## Sr$_3$Te$_2$Se in P$\bar{3}$m1
ML-r²SCAN+SOC results
coefficient α of the SOC-induced valence-band spin splitting: 0.0000 eV Å

## Sn$_2$Br$_3$I in C2/m
ML-r²SCAN+SOC results
coefficient α of the SOC-induced valence-band spin splitting: 0.0000 eV Å

## C6H8Cl2N2Ta in P2/c
ML-r²SCAN+SOC results
coefficient α of the SOC-induced valence-band spin splitting: 0.0000 eV Å

## C$_{26}$F$_{46}$Al$_2$ in P$\bar{1}$
ML-r²SCAN+SOC results
coefficient α of the SOC-induced valence-band spin splitting: 0.0000 eV Å

## MgSb2Se2S2 in P63mc
ML-r²SCAN+SOC results
coefficient α of the SOC-induced valence-band spin splitting: 0.4439 eV Å

## SnGaO$_2$F in P4mm
ML-r²SCAN+SOC results
coefficient α of the SOC-induced valence-band spin splitting: 0.0937 eV Å

## Ag$_2$V$_2$PaRbO$_9$ in C2/c
ML-r²SCAN+SOC results
coefficient α of the SOC-induced valence-band spin splitting: 0.0000 eV Å

## TiLi$_2$CaO$_4$ in I$\bar{4}$2m
ML-r²SCAN+SOC results
coefficient α of the SOC-induced valence-band spin splitting: 0.0764 eV Å

## Li2AcBiSe4 in P2/m
ML-r²SCAN+SOC results
coefficient α of the SOC-induced valence-band spin splitting: 0.0000 eV Å

## Th$_3$Ba$_4$O$_{10}$ in I4/mmm
ML-r²SCAN+SOC results
coefficient α of the SOC-induced valence-band spin splitting: 0.0000 eV Å

## C14H14Ti2O2S in P-1
ML-r²SCAN+SOC results
coefficient α of the SOC-induced valence-band spin splitting: 0.0000 eV Å

## RbZrAg3Au2S7 in Cm
ML-r²SCAN+SOC results
coefficient α of the SOC-induced valence-band spin splitting: 0.1175 eV Å

## Ag2HfI5Cl in I4mm
ML-r²SCAN+SOC results
coefficient α of the SOC-induced valence-band spin splitting: 0.1285 eV Å

## BaH$_{28}$C$_{30}$O$_{15}$ in P2$_1$
ML-r²SCAN+SOC results
coefficient α of the SOC-induced valence-band spin splitting: 0.0126 eV Å

## IrSe$_2$F$_{12}$ in Pnnm
ML-r²SCAN+SOC results
coefficient α of the SOC-induced valence-band spin splitting: 0.0000 eV Å

## Pu$_2$O$_9$Se$_2$ in P$\bar{1}$
ML-r²SCAN+SOC results
coefficient α of the SOC-induced valence-band spin splitting: 0.0000 eV Å

## CrBa$_2$F$_7$ in C2/c
ML-r²SCAN+SOC results
coefficient α of the SOC-induced valence-band spin splitting: 0.0000 eV Å

## SrCd2O3 in Pmmn
ML-r²SCAN+SOC results
coefficient α of the SOC-induced valence-band spin splitting: 0.0000 eV Å

## Cu2CdSiS4 in Pmn21
ML-r²SCAN+SOC results
coefficient α of the SOC-induced valence-band spin splitting: 0.0674 eV Å

## Ga$_2$Na$_2$As$_2$O in C2/m
ML-r²SCAN+SOC results
coefficient α of the SOC-induced valence-band spin splitting: 0.0000 eV Å

## TiNa$_2$BaF$_8$ in P2/m
ML-r²SCAN+SOC results
coefficient α of the SOC-induced valence-band spin splitting: 0.0000 eV Å

## W$_4$AlNa$_5$O$_{16}$ in I4$_1$/a
ML-r²SCAN+SOC results
coefficient α of the SOC-induced valence-band spin splitting: 0.0000 eV Å

## Na3HSe in Pm-3m
ML-r²SCAN+SOC results
coefficient α of the SOC-induced valence-band spin splitting: 0.0000 eV Å

## NaNH$_2$ in P2$_1$/m
ML-r²SCAN+SOC results
coefficient α of the SOC-induced valence-band spin splitting: 0.0000 eV Å

## W$_2$Rb$_2$O$_7$ in C2/m
ML-r²SCAN+SOC results
coefficient α of the SOC-induced valence-band spin splitting: 0.0000 eV Å

## In$_2$Ni$_4$O$_7$ in P6$_3$/mmc
ML-r²SCAN+SOC results
coefficient α of the SOC-induced valence-band spin splitting: 0.0000 eV Å

## MgTiSiO5 in C2/c
ML-r²SCAN+SOC results
coefficient α of the SOC-induced valence-band spin splitting: 0.0000 eV Å

## CsAsO$_3$ in Pbcn
ML-r²SCAN+SOC results
coefficient α of the SOC-induced valence-band spin splitting: 0.0000 eV Å

## C$_9$H$_{11}$AlO$_2$S in P$\bar{1}$
ML-r²SCAN+SOC results
coefficient α of the SOC-induced valence-band spin splitting: 0.0000 eV Å

## BiCo$_2$Zr$_2$As in Pm
ML-r²SCAN+SOC results
coefficient α of the SOC-induced valence-band spin splitting: 0.0746 eV Å

## Pt$_2$MgNa$_2$O$_6$ in C2/m
ML-r²SCAN+SOC results
coefficient α of the SOC-induced valence-band spin splitting: 0.0000 eV Å

## CaB2S4 in R-3
ML-r²SCAN+SOC results
coefficient α of the SOC-induced valence-band spin splitting: 0.0000 eV Å